1. Ba3Sr4Ga9Pt (R-3m): ML-r2SCAN formation energy -0.6 eV/atom
2. monoclinic BiLi$_3$Rb$_6$Sb$_2$ (P2/c, #13): ML-r2SCAN+rVV10 hole mass 2.9 m_e
3. Sb3AsS28 (P-1): ML-r2SCAN+rVV10 hole mass 4 m_e
4. c-BN(001) covered by TaNi$_2$: ML-r2SCAN interface energy 4.0 J/m²
5. trigonal Al$_6$Mg$_2$Pt (P$\bar{3}$m1, #164): ML-r2SCAN shear modulus 26 GPa
6. amorphous Sr46Sb39Mg15 oxynitride with 18% N: ML-r2SCAN (remark: a learned potential made the glass) formation energy -2.2 eV/atom
7. triclinic SeTe (P1, #1), interstitial Se, at the allowed chemical potentials that minimize its formation energy: ML-r2SCAN+rVV10 with HSE06 band edges (remark: further charges may be stable) formation energy with Fermi level in mid gap 1.3 eV
8. Zn2CrO4(SO3) (P21): ML-r2SCAN formation energy -1.7 eV/atom
9. Mn5Ga2Al (P4/mmm): ML-r2SCAN formation energy -0.2 eV/atom
10. melt-quenched amorphous Si$_{0.45}$Ga$_{0.44}$W$_{0.11}$O$_{1.89}$: ML-r2SCAN (remark: a learned potential made the glass) static dielectric constant 6.4
11. single-layer GaTe in contact with MoSi$_2$(110): ML-r2SCAN+rVV10 with HSE06 band edges (remark: this method failed a lab check) electron barrier 0.5 eV
12. Cs3V2P3O14 (P-1): ML-r2SCAN bulk modulus 26 GPa
13. cubic BiO$_6$Sc$_3$ (Ia$\bar{3}$, #206), interstitial Sc: ML-DD-RSH-CAM (remark: further charges may be stable) transition level above valence band (+1/0) 3.3 eV
14. cubic C$_{16}$FeTi$_{15}$ (Im$\bar{3}$m, #229): ML-PBEsol phonon-limited resistivity at 300 K 23 μΩ cm
15. tetragonal MoO$_{32}$Pd$_{23}$Sr$_8$ (I$\bar{4}$m2, #119), (100) face: ML-r2SCAN work function 3.2 eV
16. triclinic Cs$_3$F$_{27}$H$_6$MoW$_3$ (P$\bar{1}$, #2): ML-r2SCAN+U mean electron effective mass 42 m_e